Estimated by a model fitted to DFT

ML-estimated r2SCAN+rVV10 predicts that P63/mmc MoTe2(0001) on Fm-3m SrS(100) has an ideal work of separation of 0.36 J/m².
ML-estimated r2SCAN+rVV10 predicts that a cubic TiIr3(110)/C15 MgCu2(100) stack has an ideal work of separation of 3.92 J/m².
ML-estimated r2SCAN+rVV10 predicts that tugarinovite-structured MoO2(−101) with a Pb(001) overlayer (remark: this method has passed no lab check, and failed one on pairs that react) has an ideal work of separation of 0.58 J/m².
ML-estimated r2SCAN+rVV10 predicts that Pbcn V2C(110) on Cmc21 MoP2(010) has an ideal work of separation of 4.55 J/m².
ML-estimated r2SCAN+rVV10 gives a hexagonal WC(10-10)/cubic BaSe(100) stack (remark: this method failed a lab check: work of separation) an ideal work of separation of 0.81 J/m².
ML-estimated r2SCAN+rVV10 gives a rhombohedral RbTbSe2(0001)/InSe(0001) [P6_3/mmc] stack an ideal work of separation of 0.24 J/m².
ML-estimated r2SCAN+rVV10 gives a TaN(11-20) [P-6m2]/cubic YSe(100) stack an ideal work of separation of 1.94 J/m².
ML-estimated r2SCAN+rVV10 gives I-4 Ni3P(100) on Fm-3m Pt(100) an ideal work of separation of 3.9 J/m².
ML-estimated r2SCAN+rVV10 predicts that a bcc Mo(110)/marcasite-type CuSe2(101) stack has an ideal work of separation of 3.75 J/m².
ML-estimated r2SCAN+rVV10 gives a hexagonal Co(0001)/cubic KHgF3(110) stack (remark: this method failed a lab check: work of separation) an ideal work of separation of 1.71 J/m².
ML-estimated r2SCAN+rVV10 gives an anti-ThCr2Si2-type Gd2BiO2(001)/rock-salt MgO(100) stack (remark: this method failed a lab check: work of separation) an ideal work of separation of 0.74 J/m².
ML-estimated r2SCAN+rVV10 predicts that a trigonal Ti2O(10-10)/tetragonal TaP(001) stack has an ideal work of separation of 4.79 J/m².
ML-estimated r2SCAN+rVV10 gives a hexagonal HfB2(10-11)/cubic BaNbO3(100) stack an ideal work of separation of 2.56 J/m².
ML-estimated r2SCAN+rVV10 predicts that a tetragonal ZnGeP2(100)/cubic AlP(100) stack has an ideal work of separation of 2.38 J/m².
ML-estimated r2SCAN+rVV10 gives a rhombohedral Y2C(0001)/tetragonal NbPd3(112) stack an ideal work of separation of 3.19 J/m².
ML-estimated r2SCAN+rVV10 gives a pyroxene-type BiGaO3(001)/orthorhombic LaGaO3(100) stack an ideal work of separation of 1.6 J/m².
ML-estimated r2SCAN+rVV10 predicts that a tetragonal TiH2(101)/trigonal CaMg2N2(10-11) stack (remark: this method failed a lab check: work of separation) has an ideal work of separation of 1.04 J/m².
ML-estimated r2SCAN+rVV10 predicts that Pm-3m NiAl(110) on F-43m GaAs(111)B (remark: this method failed a lab check: work of separation) has an ideal work of separation of 1.46 J/m².
ML-estimated r2SCAN+rVV10 gives I4/mmm Gd2BiO2(001) on P213 PtAl(100) an ideal work of separation of 2.49 J/m².
ML-estimated r2SCAN+rVV10 predicts that a Pu2C3-type Y2C3(100)/cubic Si(100) stack (remark: this method failed a lab check: work of separation) has an ideal work of separation of 2.45 J/m².
ML-estimated r2SCAN+rVV10 gives an orthorhombic VB(111)/β-W(100) stack an ideal work of separation of 5.73 J/m².
ML-estimated r2SCAN+rVV10 gives a rhombohedral ZnPtF6(12-32)/hexagonal CdSe(10-10) stack an ideal work of separation of 0.79 J/m².
ML-estimated r2SCAN+rVV10 gives a cubic AuZn(100)/hexagonal YCu5(10-10) stack an ideal work of separation of 3.05 J/m².
ML-estimated r2SCAN+rVV10 predicts that a rhombohedral RbErO2(0001)/hexagonal Al5C3N(0001) stack has an ideal work of separation of 0.32 J/m².
ML-estimated r2SCAN+rVV10 predicts that a cubic K2PtCl6(111)/hexagonal MoTe2(0001) stack has an ideal work of separation of 0.29 J/m².
ML-estimated r2SCAN+rVV10 predicts that a hexagonal Ho(10-10)/monoclinic Nb6C5(110) stack has an ideal work of separation of 4 J/m².
ML-estimated r2SCAN+rVV10 gives a tetragonal Sr2Nb5O9(001)/chalcopyrite MgGeP2(001) stack (remark: this method failed a lab check: work of separation) an ideal work of separation of 1.29 J/m².
ML-estimated r2SCAN+rVV10 gives WSi-terminated W5Si3-structured W5Si3(110) with a Cu(111) overlayer (remark: this method has passed no lab check, and failed one on pairs that react) an ideal work of separation of 3.85 J/m².
ML-estimated r2SCAN+rVV10 predicts that a hexagonal MoC(11-20)/tetragonal Sn(110) stack has an ideal work of separation of 2.41 J/m².
ML-estimated r2SCAN+rVV10 predicts that a chalcopyrite CaGeN2(001)/orthorhombic Y3TaO7(010) stack has an ideal work of separation of 1.98 J/m².
ML-estimated r2SCAN+rVV10 predicts that a SiC(100) [F-43m]/tetragonal Ag2BaGeS4(001) stack has an ideal work of separation of 2.2 J/m².
ML-estimated r2SCAN+rVV10 gives Fm-3m NdSe(100) on Cmcm InI(010) (remark: this method failed a lab check: work of separation) an ideal work of separation of 0.75 J/m².